{"compound": "SrLaPSe", "space_group": "R3m", "method": "ML-r2SCAN+rVV10", "estimated direct band gap deformation potential ∂Eg,dir/∂ln V [eV]": 2.38}
{"compound": "PdNbMo14", "space_group": "Cmmm", "method": "ML-DFT (r2SCAN)", "smallest principal value of unscreened ħω_p [eV]": 5.02}
{"compound": "Ce2Zn3Ag3B4", "space_group": "P6/mmm", "method": "ML-DFT (r2SCAN)", "remark": "probably metallic, and in good metals electrons carry most of the heat", "minimum phonon thermal conductivity [W/m-K]": 0.95}
{"compound": "CdInSnCl6", "space_group": "C2", "method": "ML-r2SCAN+U+rVV10 shifted to the HSE06 gap", "static electronic birefringence": 0.042}